Calculated results with some random noise added

## corundum (aluminum(III) oxide), substitutional lithium impurity at the aluminum site (LiAl)
approximate HSE06 hybrid DFT results
remark: the host may rearrange around Li_Al(+1)
(+1/0) charge transition level above the VBM: 0.97 eV